These calculated values have been blurred a little, so none is exact

When Hf on Al's site next to Zr on Al's site in α-Al2O3 (space group R-3c) is calculated with approximate HSE06, the transition level above valence band (-1/-2) is 7.23 eV.
When a vacancy of O next to a vacancy of O in hexagonal La2O3 (space group P-3m1) is calculated with approximate HSE06, the transition level above valence band (+3/+2) is 3.95 eV.
We ran approximate HSE06 on a defect pair of a substitutional Ag impurity at the Zn site and a substitutional Na impurity at the Zn site (AgZn–NaZn) in wurtzite zinc(II) oxide and found that its transition level above valence band (-1/-2) is 1.57 eV.
We ran approximate HSE06 on Ti on Hf's site next to Y on Zr's site in HfZrO4 (space group Pc) (an ordered alloy) and found that its transition level above valence band (-2/-3) is 5.5 eV.
We ran approximate HSE06 on Ca on Ga's site next to In on Ga's site in β-Ga2O3 (space group C2/m) and found that its transition level above valence band (0/-1) is 0.77 eV.
When Ga on Zr's site next to a vacancy of O in monoclinic ZrO2 (space group P21/c) is calculated with approximate HSE06, the transition level above valence band (+2/+1) is 0.66 eV.
When a defect pair of a substitutional Cl impurity at the C site and a substitutional P impurity at the C site (ClC–PC) in 4H-silicon carbide is calculated with approximate HSE06 (remark: at or just beyond a band edge in HSE06), the transition level above valence band (-1/-2) is 2.93 eV.
When a defect pair of a substitutional Lu impurity at the Hf site and a substitutional Sc impurity at the Hf site (LuHf–ScHf) in baddeleyite-type hafnia is calculated with approximate HSE06 (remark: the host may rearrange around Lu_Hf–Sc_Hf(+1)), the transition level above valence band (+1/0) is 0.35 eV.
We ran approximate HSE06 on a defect pair of a substitutional Al impurity at the Si site and a substitutional P impurity at the Si site (AlSi–PSi) in disilicon dinitride oxide (space group Cmc2_1) and found that its transition level above valence band (+1/0) is 0.65 eV.
When a defect pair of a substitutional P impurity at the Si site and a substitutional S impurity at the O site (PSi–SO) in alpha-quartz silicon dioxide is calculated with approximate HSE06, the transition level above valence band (+2/+1) is 0.25 eV.
When a defect pair of a substitutional Hf impurity at the Al site and a vacancy on the N sublattice (HfAl–VN) in wurtzite aluminum nitride (space group P6_3mc) is calculated with approximate HSE06, the transition level above valence band (0/-1) is 4.68 eV.
We ran approximate HSE06 on a defect pair of a substitutional Al impurity at the Si site and Si on the Hf site (AlSi–SiHf) in hafnium orthosilicate (space group I4_1/amd) (remark: Al_Si–Si_Hf(+1) can rearrange into a lower defect; Al_Si–Si_Hf can rearrange into a lower defect; the host may rearrange around Al_Si–Si_Hf(+1); the host may rearrange around Al_Si–Si_Hf(+2)) and found that its transition level above valence band (+2/+1) is 0.73 eV.
When As on Ga's site next to a vacancy of Ga in zinc-blende GaAs (space group F-43m) is calculated with approximate HSE06 (remark: As_Ga–v_Ga(+1) can rearrange into a lower defect; As_Ga–v_Ga can rearrange into a lower defect), the transition level above valence band (+1/0) is -0.07 eV.
We ran approximate HSE06 on interstitial H next to interstitial H in MgO (space group Fm-3m) and found that its transition level above valence band (+2/0) is 3.52 eV.
When a defect pair of a substitutional Mg impurity at the In site and a vacancy on the O sublattice (MgIn–VO) in bixbyite indium(III) oxide (space group Ia-3) is calculated with approximate HSE06, the transition level above valence band (+2/+1) is 0.08 eV.
When a vacancy of Al next to interstitial H in rhombohedral LaAlO3 (space group R-3c) is calculated with approximate HSE06 (remark: the host may rearrange around v_Al–H_i(0)), the transition level above valence band (0/-2) is 1.23 eV.
We ran approximate HSE06 on a Be substitutional (BeC) in carbon (space group Fd-3m) and found that its transition level above valence band (0/-1) is 0.97 eV.
When a defect pair of a substitutional O impurity at the N site and an interstitial H atom (O_N–H_i) in h-boron nitride (space group P6_3/mmc) is calculated with approximate HSE06, the transition level above valence band (+1/0) is 0.78 eV.
When a defect pair of a substitutional Mg impurity at the Si site and an interstitial H atom (Mg_Si–H_i) in beta-silicon nitride (space group P6_3/m) is calculated with approximate HSE06, the transition level above valence band (0/-1) is 0.96 eV.